Surrogate-model predictions

ML-predicted r2SCAN+rVV10 gives NbGe2 (0001) on top of Mg (0001) a work of separation W_sep of 1.9 J/m^2.
ML-predicted r2SCAN+rVV10 predicts that rhombohedral MoS2 (0001) on top of Ba3V2O8 (0001) has a work of separation W_sep of 0.3 J/m^2.